Estimated by a model fitted to DFT

ML-estimated r²SCAN+rVV10 predicts that a cubic Fe (110)/trigonal AgScSe2 (10-12) junction (remark: this method failed a lab check: work of separation) has a W_sep of 1.9 J m⁻².

ML-estimated r²SCAN+rVV10 gives an orthorhombic CaAg (010)/monoclinic NbSb2 (20-1) junction a W_sep of 1.6 J m⁻².

ML-estimated r²SCAN+rVV10 predicts that an antiperovskite Ti3AlN (100)/antifluorite K2Te (111) junction (remark: this method failed a lab check: work of separation) has a W_sep of 0.5 J m⁻².

ML-estimated r²SCAN+rVV10 predicts that a cubic YB6 (110)/rhombohedral MoS2 (0001) junction (remark: this method failed a lab check: work of separation) has a W_sep of 1.1 J m⁻².

ML-estimated r²SCAN+rVV10 predicts that Pm-3m ThRh3(100) on Cmcm AgCuS(010) (remark: this method failed a lab check: work of separation) has a W_sep of 3.3 J m⁻².

ML-estimated r²SCAN+rVV10 gives a hexagonal Hf (10-10)/hexagonal NbSi2 (0001) junction a W_sep of 4.1 J m⁻².

ML-estimated r²SCAN+rVV10 gives a cubic LaSn3 (110)/rhombohedral CaCN2 (11-20) junction (remark: this method failed a lab check: work of separation) a W_sep of 1.1 J m⁻².

ML-estimated r²SCAN+rVV10 gives a hexagonal Pd2Si (0001)/MAX-phase Ti2GaN (0001) junction a W_sep of 4.6 J m⁻².

ML-estimated r²SCAN+rVV10 gives a fcc Pt (111)/trigonal CaMg2As2 (10-11) junction (remark: this method failed a lab check: work of separation) a W_sep of 1.9 J m⁻².

ML-estimated r²SCAN+rVV10 gives the Al3Sc (111)/CaCO3 (10−14) interface (remark: this method failed a lab check: a work of adhesion's change between two substrates) a W_sep of 0.7 J m⁻².

ML-estimated r²SCAN+rVV10 gives the Na (110)/LaOCl (001) interface (remark: this method failed a lab check: a work of adhesion's change between two substrates) a W_sep of 0.3 J m⁻².

ML-estimated r²SCAN+rVV10 predicts that Fm-3m Na2Te(111) on P42/m La2Pd2O5(100) has a W_sep of 0.6 J m⁻².